# Output of a DFT surrogate for possibly hypothetical materials (not first-principles results)

Task: estimate the ML model of a dielectric-dependent hybrid + SOC result for the SrZrxSn1−xO3 (x = 0.75)/KNbO3 heterojunction, coherently strained to (001)-oriented BaSnO3 (remark: this method failed a lab check).
Answer: E_c(KNbO3) - E_c(SrZr0.75Sn0.25O3) -2.8 eV

Task: estimate the ML model of a dielectric-dependent hybrid + SOC result for the β-(AlxGa1−x)2O3 (x = 0.75)/β-AlInxGa1−xO3 (x = 0.25) heterojunction, coherently strained to (010)-oriented β-Ga2O3 (remark: this method failed a lab check).
Answer: E_c(β-AlIn0.25Ga0.75O3) - E_c(β-Al1.5Ga0.5O3) -0.8 eV

Q: What does an ML model of a dielectric-dependent hybrid + SOC give for the Ba0.5Pb0.5Hf0.25Sn0.75O3/KNbO3 heterojunction, coherently strained to (001)-oriented NdGaO3 (remark: this method failed a lab check)?
A: The E_c(KNbO3) - E_c(Ba0.5Pb0.5Hf0.25Sn0.75O3) is -1.6 eV.

Task: estimate the ML model of a dielectric-dependent hybrid + SOC result for the BaSnxTi1−xO3 (x = 0.5)/LaScO3 heterojunction, coherently strained to (001)-oriented SrTiO3 (remark: this method failed a lab check).
Answer: E_c(LaScO3) - E_c(BaSn0.5Ti0.5O3) 1.5 eV

Task: estimate the ML model of a dielectric-dependent hybrid + SOC result for the β-Al0.75In0.5Ga0.75O3/β-AlGaO3 heterojunction, coherently strained to (001)-oriented β-Ga2O3 (remark: this method failed a lab check).
Answer: E_c(β-AlGaO3) - E_c(β-Al0.75In0.5Ga0.75O3) 0.8 eV

Q: What does an ML model of a dielectric-dependent hybrid + SOC give for the BaxPb1−xHfO3 (x = 0.5)/KxNa1−xNbO3 (x = 0.5) heterojunction, coherently strained to (001)-oriented PbSnO3 (remark: this method failed a lab check)?
A: The E_c(K0.5Na0.5NbO3) - E_c(Ba0.5Pb0.5HfO3) is -1.7 eV.

Task: estimate the ML model of a dielectric-dependent hybrid + SOC result for the YAlxIn1−xO3 (x = 0.25)/BaSnxTi1−xO3 (x = 0.25) heterojunction, coherently strained to (001)-oriented CaSn0.25Ti0.75O3 (remark: this method failed a lab check).
Answer: E_c(BaSn0.25Ti0.75O3) - E_c(YAl0.25In0.75O3) -2.0 eV

Task: estimate the ML model of a dielectric-dependent hybrid + SOC result for the KTaO3/PbZrxSn1−xO3 (x = 0.75) heterojunction, coherently strained to (001)-oriented KNbO3 (remark: this method failed a lab check).
Answer: E_c(PbZr0.75Sn0.25O3) - E_c(KTaO3) 0.2 eV

Task: estimate the ML model of a dielectric-dependent hybrid + SOC result for the β-Al0.5In0.25Ga1.25O3/β-AlxIn1−xGaO3 (x = 0.75) heterojunction, coherently strained to (010)-oriented β-Al0.25In0.25Ga1.5O3 (remark: this method failed a lab check).
Answer: E_c(β-Al0.75In0.25GaO3) - E_c(β-Al0.5In0.25Ga1.25O3) 0.3 eV

Q: What does an ML model of a dielectric-dependent hybrid + SOC give for the KxAg1−xSbO3 (x = 0.5)/KTaO3 heterojunction, coherently strained to (001)-oriented LaSc0.25In0.75O3 (remark: this method failed a lab check)?
A: The E_c(KTaO3) - E_c(K0.5Ag0.5SbO3) is 2.0 eV.

Task: estimate the ML model of a dielectric-dependent hybrid + SOC result for the β-(InxGa1−x)2O3 (x = 0.125)/β-AlInxGa1−xO3 (x = 0.5) heterojunction, coherently strained to (001)-oriented β-Ga2O3 (remark: this method failed a lab check).
Answer: E_c(β-AlIn0.5Ga0.5O3) - E_c(β-In0.25Ga1.75O3) 0.3 eV

Task: estimate the ML model of a dielectric-dependent hybrid + SOC result for the PbHfO3/BaHfxTi1−xO3 (x = 0.75) heterojunction, coherently strained to (001)-oriented SrZr0.25Sn0.75O3 (remark: this method failed a lab check).
Answer: E_c(BaHf0.75Ti0.25O3) - E_c(PbHfO3) 0.0 eV

Q: What does an ML model of a dielectric-dependent hybrid + SOC give for the KTaO3/KTaxSb1−xO3 (x = 0.5) heterojunction, coherently strained to (001)-oriented AgNbO3 (remark: this method failed a lab check)?
A: The E_c(KTa0.5Sb0.5O3) - E_c(KTaO3) is 1.2 eV.

Task: estimate the ML model of a dielectric-dependent hybrid + SOC result for β-Al0.75In0.25GaO3/β-Al0.5Ga1.5O3 on β-AlIn0.25Ga0.75O3(−201) (remark: this method failed a lab check).
Answer: E_c(β-Al0.5Ga1.5O3) - E_c(β-Al0.75In0.25GaO3) -0.2 eV

Task: estimate the ML model of a dielectric-dependent hybrid + SOC result for the Sr0.5Pb0.5Zr0.75Ti0.25O3/PbSnO3 heterojunction, coherently strained to (001)-oriented SrTiO3 (remark: this method failed a lab check).
Answer: E_c(PbSnO3) - E_c(Sr0.5Pb0.5Zr0.75Ti0.25O3) -0.7 eV

Task: estimate the ML model of a dielectric-dependent hybrid + SOC result for the β-AlInxGa1−xO3 (x = 0.25)/β-AlGaO3 heterojunction, coherently strained to (010)-oriented β-In0.25Ga1.75O3 (remark: this method failed a lab check).
Answer: E_c(β-AlGaO3) - E_c(β-AlIn0.25Ga0.75O3) 0.4 eV

Task: estimate the ML model of a dielectric-dependent hybrid + SOC result for the NaSbO3/KTaO3 heterojunction, coherently strained to (001)-oriented LaLuO3 (remark: this method failed a lab check).
Answer: E_c(KTaO3) - E_c(NaSbO3) 1.5 eV

Task: estimate the ML model of a dielectric-dependent hybrid + SOC result for the BaHfxSn1−xO3 (x = 0.5)/BaSnO3 heterojunction, coherently strained to (001)-oriented BaSnO3 (remark: this method failed a lab check).
Answer: E_c(BaSnO3) - E_c(BaHf0.5Sn0.5O3) -3.7 eV

Q: What does an ML model of a dielectric-dependent hybrid + SOC give for the β-AlxIn1−xGaO3 (x = 0.75)/β-(AlxGa1−x)2O3 (x = 0.375) heterojunction, coherently strained to (001)-oriented β-Al0.25Ga1.75O3 (remark: this method failed a lab check)?
A: The E_c(β-Al0.75Ga1.25O3) - E_c(β-Al0.75In0.25GaO3) is 0.2 eV.

Q: What does an ML model of a dielectric-dependent hybrid + SOC give for the β-(InxGa1−x)2O3 (x = 0.25)/β-Ga2O3 heterojunction, coherently strained to (001)-oriented β-Ga2O3 (remark: this method failed a lab check)?
A: The E_c(β-Ga2O3) - E_c(β-In0.5Ga1.5O3) is 0.3 eV.

Q: What does an ML model of a dielectric-dependent hybrid + SOC give for the β-(AlxGa1−x)2O3 (x = 0.75)/β-AlGaO3 heterojunction, coherently strained to (010)-oriented β-In0.25Ga1.75O3 (remark: this method failed a lab check)?
A: The E_c(β-AlGaO3) - E_c(β-Al1.5Ga0.5O3) is -0.4 eV.

Task: estimate the ML model of a dielectric-dependent hybrid + SOC result for the β-AlxIn1−xGaO3 (x = 0.5)/β-(AlxGa1−x)2O3 (x = 0.25) heterojunction, coherently strained to (001)-oriented β-AlGaO3 (remark: this method failed a lab check).
Answer: E_c(β-Al0.5Ga1.5O3) - E_c(β-Al0.5In0.5GaO3) 0.6 eV

Task: estimate the ML model of a dielectric-dependent hybrid + SOC result for the BiGaxSc1−xO3 (x = 0.75)/K0.5Na0.5Ta0.25Nb0.75O3 heterojunction, coherently strained to (001)-oriented Ba0.5Ca0.5HfO3 (remark: this method failed a lab check).
Answer: E_c(K0.5Na0.5Ta0.25Nb0.75O3) - E_c(BiGa0.75Sc0.25O3) -0.7 eV

Q: What does an ML model of a dielectric-dependent hybrid + SOC give for YGa0.75Sc0.25O3/LaAl0.75Ga0.25O3 on YGa0.75Sc0.25O3(001) (remark: this method failed a lab check)?
A: The E_c(LaAl0.75Ga0.25O3) - E_c(YGa0.75Sc0.25O3) is -0.7 eV.